Machine-learning estimates, not calculations

A substitutional phosphorus dopant complexed with a manganese interstitial defect in diamond cubic Si was studied in estimated HSE, where its binding energy Eb ((P(Si)–Mn(i))^2+ formed from P(Si)^+ + Mn(i)^+, positive if bound) equals -0.32 eV.
Within estimated HSE, oxygen on the silicon site complexed with zirconium replacing silicon in α-quartz O2Si (P3221) (remark: shallow levels aren't counted) is found to have an acceptor level (0/-) above Ev of 4.65 eV.
Within ML-HSE, silicon replacing aluminum complexed with tin replacing aluminum in corundum (Al2O3) is found to have a binding energy Eb (Fermi level at the conduction band minimum, positive if bound) of 0.44 eV.
Within ML-HSE, a gallium vacancy complexed with a beryllium interstitial defect in monoclinic Ga2O3 is found to have a binding energy Eb (Fermi level in the middle of the gap, positive if bound) of 4.25 eV.
Within surrogate HSE, beryllium replacing silicon complexed with copper replacing silicon in 4H-CSi (P63mc) (remark: shallow levels aren't counted) is found to have a donor level (+/0) above Ev of 0 eV.
A substitutional palladium dopant complexed with a substitutional antimony dopant in diamond-cubic Ge was studied in surrogate HSE (remark: shallow levels aren't counted), where its acceptor level (0/-) above Ev equals 0.41 eV.
Nb on Ga's site next to a vacancy of Ga in zinc-blende GaAs (F-43m) was studied in ML-predicted HSE, where its binding energy Eb ((Nb(Ga)–V(Ga))^2- formed from Nb(Ga)^+ + V(Ga)^3-, positive if bound) equals 1.1 eV.
Within ML-predicted r²SCAN, diffusion of interstitial arsenic in BeO (P63mc) (wurtzite, singly positive) is found to have a migration barrier of 1.35 eV.
Within surrogate HSE, Al on In's site next to S on O's site in bixbyite In2O3 (Ia-3) is found to have a binding energy Eb ((Al(In)–S(O))^6+ formed from Al(In)^0 + S(O)^6+, positive if bound) of 1.15 eV.
Carbon replacing molybdenum complexed with lithium replacing molybdenum in 2H-MoS2 was studied in ML-predicted HSE, where its binding energy Eb ((C(Mo)–Li(Mo))^0 formed from C(Mo)^0 + Li(Mo)^0, positive if bound) equals 1.41 eV.
Within surrogate HSE, In on Al's site next to Re on Al's site in wurtzite AlN (P63mc) is found to have a binding energy Eb ((In(Al)–Re(Al))^0 formed from In(Al)^0 + Re(Al)^0, positive if bound) of 0.09 eV.
Cadmium replacing gallium complexed with germanium replacing gallium in cubic GaSb was studied in surrogate HSE, where its binding energy Eb (neutral defects, positive if bound) equals 0.99 eV.
Arsenic replacing lanthanum complexed with an oxygen vacancy in A-type La2O3 was studied in estimated HSE, where its binding energy Eb ((As(La)–V(O))^2+ formed from As(La)^0 + V(O)^2+, positive if bound) equals 0.69 eV.
Within ML-predicted HSE, As on Si's site next to interstitial N in zinc-blende SiGe (F-43m) (an ordered alloy) (remark: shallow levels aren't counted) is found to have a donor level (+/0) above Ev of 0.13 eV.
Sr on Hf's site next to interstitial Co in HfZrO4 (Pc) (an ordered alloy) was studied in ML-predicted HSE (remark: shallow levels aren't counted), where its double acceptor level (-/2-) above Ev equals 4.49 eV.
Vacancy-mediated scandium diffusion on the zinc sublattice in SZn (F-43m) (zinc-blende, singly negative) was studied in estimated r²SCAN, where its migration barrier equals 1.43 eV.
Sodium replacing hafnium complexed with rhenium replacing hafnium in m-HfO2 was studied in ML-predicted HSE (remark: shallow levels aren't counted), where its transition level (2+/0) below Ec equals 4.82 eV.
Within ML-estimated HSE, molybdenum replacing zinc complexed with an oxygen vacancy in zincite (OZn) (remark: shallow levels aren't counted) is found to have a double donor level (2+/+) above Ev of 1.69 eV.
Niobium replacing tin complexed with tellurium replacing oxygen in tetragonal rutile O2Sn was studied in ML-HSE (remark: shallow levels aren't counted), where its transition level (5+/3+) above Ev equals 0.45 eV.
Within ML-predicted HSE, nitrogen replacing arsenic complexed with niobium replacing gallium in CuAu-I ordered In0.5Ga0.5As (ordered alloy structure) is found to have a binding energy Eb ((N(As)–Nb(Ga))^0 formed from N(As)^0 + Nb(Ga)^0, positive if bound) of 0.46 eV.
Within surrogate HSE, calcium replacing lanthanum complexed with indium replacing aluminum in rhombohedral AlLaO3 is found to have a binding energy Eb (neutral defects, positive if bound) of 0.17 eV.
Magnesium on the oxygen site complexed with a nickel interstitial defect in B1 MgO was studied in estimated HSE, where its binding energy Eb (neutral defects, positive if bound) equals 1.84 eV.
Gallium replacing cadmium complexed with silicon replacing tellurium in sphalerite-type CdTe was studied in ML-estimated HSE, where its binding energy Eb (neutral defects, positive if bound) equals 1 eV.
Within ML-predicted HSE, N on Se's site next to interstitial Fe in 2H-WSe2 (P63/mmc) is found to have a binding energy Eb ((N(Se)–Fe(i))^0 formed from N(Se)^- + Fe(i)^+, positive if bound) of 0.76 eV.